Q: What does ML-r2SCAN+rVV10 with HSE06 band edges give for Pnma ScAlO3(100) on F-43m AlP(110)?
A: The valence offset (film less substrate) is -2.88 eV.

Task: estimate the ML-DFT (r2SCAN) result for Na2MgSiSe4 (space group I-4) (at 300 K).
Answer: isotopically pure lattice thermal conductivity 0.74 W/(m K)